Machine-learning estimates, not calculations

estimated r2SCAN+rVV10 run on Ag (001) in contact with C (111) (diamond type) (remark: this method failed its lab check) finished: interface separation energy = 0.94 J m⁻²
estimated r2SCAN+rVV10 run on Pm-3m LaMg(110) on P63/mmc Hf(0001) finished: work of separation per unit area = 2.51 J m⁻²